ML estimates for possibly hypothetical materials (not simulated directly).

crystal; symmetry; theory; electron mass (along c) [m_e]
HgSrO2; R-3m, rhombohedral; ML-r²SCAN; 0.5
Zn4As2O7; Pnma, orthorhombic; ML-r²SCAN; 1.5
Ag2BiAlS4; Pmn2_1, orthorhombic; ML-r²SCAN; 0.8
Al(NH3)2F3; C2/m, monoclinic; ML-r2SCAN+rVV10; 0.5
Li4HfS4; Pnma, orthorhombic; ML-r2SCAN+rVV10; 2.0
AlCrN2; R-3m, rhombohedral; ML-r²SCAN; 2.4
SrCuNiO2Cl2; I4mm; ML-r2SCAN+U; 11
rubidium hafnium chloride (Rb2HfCl6); R-3, rhombohedral; ML-r2SCAN+rVV10; 6
Cs5SbTe4O4F26; P1, triclinic; ML-r²SCAN; 1.5
KMnScS3; Cmcm, orthorhombic; ML-r²SCAN; 1.8
YSbO4; P2_1/c, monoclinic; ML-r²SCAN; 0.4
ScInCO5; P2_1, monoclinic; ML-r²SCAN; 0.8
TlAgB2Cl8; R-3, rhombohedral; ML-r2SCAN+rVV10; 1.3
potassium pentazolate (KN5); Pnma, orthorhombic; ML-r²SCAN; 8
ZrAs2O5; C2/c; ML-r²SCAN; 0.9
YHI2; R3m, rhombohedral; ML-r2SCAN+rVV10; 1.3
Cs2SrH4; I4/mmm, tetragonal; ML-r²SCAN; 1.4
FeGe2VO6; Pmm2, orthorhombic; ML-r2SCAN+U; 12
K2NiI4; Cmmm, orthorhombic; ML-r2SCAN+U; 4
K2GeF4; Cmcm; ML-r²SCAN; 1.2
MgV2O3; Immm; ML-r2SCAN+U; 0.5
ZnPd2F8; C2/m, monoclinic; ML-r²SCAN; 0.7
Sr2Cu2FeGaO7; R3m, rhombohedral; ML-r2SCAN+U; 6
SbMo2As3O14; Fdd2, orthorhombic; ML-r2SCAN+U; 7
CeInO3; P2_1/c, monoclinic; ML-r2SCAN+U; 0.4
Ce2O2(CO3); P-421m; ML-r²SCAN; 23
Ca2ZnP2; Pnma, orthorhombic; ML-r2SCAN+rVV10; 1.0
Sr2AlBAs2S8; P-1; ML-r2SCAN+rVV10; 1.3
NaInSiO4; Pnma, orthorhombic; ML-r²SCAN; 0.4
aluminum oxyfluoride (AlOF); Pnma, orthorhombic; ML-r²SCAN; 0.5
Cs6Sn2Te3Pt3S5; P-4; ML-r2SCAN+rVV10; 0.7
CeZrS4; P4/mmm, tetragonal; ML-r²SCAN; 11